Estimates for ideal, clean interfaces

Sr(001) on ZrSiO4(101) (zircon structure) by ML-estimated r2SCAN+rVV10 (remark: this method failed a lab check: a work of adhesion's change between two substrates) => work of separation 1.39 J/m2
Bi(0001) deposited on LaPO₄(010) (monazite structure) by ML-estimated r2SCAN+rVV10 (remark: this method failed a lab check: a work of adhesion's change between two substrates) => work of separation 0.31 J/m2
Fm-3m CoSi2(111) on P6/mmm YGa2(0001) by ML-estimated r2SCAN+rVV10 => work of separation 2.8 J/m2
Sr(111) deposited on Si-terminated Mo₅Si₃(110) (W5Si3 structure) by ML-estimated r2SCAN+rVV10 (remark: this method has passed no lab check, and failed one on pairs that react) => work of separation 1.81 J/m2
C2/m As2Te3(001) on F-43m AlP(110) by ML-estimated r2SCAN+rVV10 => work of separation 0.45 J/m2
Cmcm ZrSi(010) on P-4m2 Si3Ge(110) [diamond structure (100)] by ML-estimated r2SCAN+rVV10 (remark: this method failed a lab check: work of separation) => work of separation 2.56 J/m2
MgSc₂S₄(110)/TmNiSb(110) stack by ML-estimated r2SCAN+rVV10 => work of separation 1.33 J/m2
TiTc(100)/PbSb₂O₆(112̄0) stack by ML-estimated r2SCAN+rVV10 (remark: this method failed a lab check: work of separation) => work of separation 3.59 J/m2
Pt₂Ge(101̄0)/Ta₅Si₃(110) stack by ML-estimated r2SCAN+rVV10 => work of separation 4.99 J/m2
Y₂C(0001)/TiB(001) stack by ML-estimated r2SCAN+rVV10 => work of separation 3.11 J/m2
Ag(001) deposited on NiSi₂(111) (fluorite structure) by ML-estimated r2SCAN+rVV10 (remark: this method has passed no lab check, and failed one on pairs that react) => work of separation 2.08 J/m2
ZrGe(110)/Y₂C(101̄4) stack by ML-estimated r2SCAN+rVV10 => work of separation 1.97 J/m2
Pm-3m ScRh3(100) on F-43m AlSb(100) by ML-estimated r2SCAN+rVV10 (remark: this method failed a lab check: work of separation) => work of separation 3.94 J/m2
TaB(111)/Ta₂Ni(110) stack by ML-estimated r2SCAN+rVV10 => work of separation 5.48 J/m2
Pb(111)/PtSi(011) stack by ML-estimated r2SCAN+rVV10 => work of separation 1.46 J/m2
ZrTe(101̄1)/CoPt(101) stack by ML-estimated r2SCAN+rVV10 => work of separation 3.12 J/m2
HoS(100)/LaSn₃(100) stack by ML-estimated r2SCAN+rVV10 => work of separation 1.18 J/m2
P-31m CdAs2O6(10-12) on P4/mmm K2PtCl4(001) by ML-estimated r2SCAN+rVV10 => work of separation 0.49 J/m2
Cmcm Nb2B3(010) on Amm2 La4O4Se3(100) by ML-estimated r2SCAN+rVV10 (remark: this method failed a lab check: work of separation) => work of separation 1.58 J/m2
Pn-3m SiC2N4(100) on Imm2 SrSi6N8(100) by ML-estimated r2SCAN+rVV10 => work of separation 1.75 J/m2
Ni₃Si(110)/Ta₂N(101̄0) stack by ML-estimated r2SCAN+rVV10 => work of separation 4.31 J/m2
MnGa(001)/CaGe₂O₅(010) stack by ML-estimated r2SCAN+rVV10 (remark: this method failed a lab check: work of separation) => work of separation 1.82 J/m2
Ti₃InN(111)/K₃Bi(0001) stack by ML-estimated r2SCAN+rVV10 (remark: this method failed a lab check: work of separation) => work of separation 0.86 J/m2
NiTe₂(0001)/VNi₃(001) stack by ML-estimated r2SCAN+rVV10 => work of separation 2.55 J/m2
HfSi₂(010)/Ti₅Te₄(110) stack by ML-estimated r2SCAN+rVV10 => work of separation 1.79 J/m2
ZrPtGe(100)/YMg(100) stack by ML-estimated r2SCAN+rVV10 => work of separation 3.54 J/m2
CrB(021)/TaO₂(100) stack by ML-estimated r2SCAN+rVV10 => work of separation 3.02 J/m2
P-3m1 TiSe2(0001) on Fm-3m Ir(111) by ML-estimated r2SCAN+rVV10 => work of separation 1.43 J/m2
Pnma Ca2Si(011) on Cc Cu2GeS3(010) by ML-estimated r2SCAN+rVV10 => work of separation 1.73 J/m2
CuAl₂(211)/CuBS₂(101) stack by ML-estimated r2SCAN+rVV10 (remark: this method failed a lab check: work of separation) => work of separation 1.76 J/m2
I4/mcm TiSb2(110) on Fm-3m YH2(111) by ML-estimated r2SCAN+rVV10 => work of separation 1.53 J/m2
Co(0001) deposited on BaF₂(110) (fluorite structure) by ML-estimated r2SCAN+rVV10 (remark: this method failed a lab check: a work of adhesion's change between two substrates) => work of separation 0.44 J/m2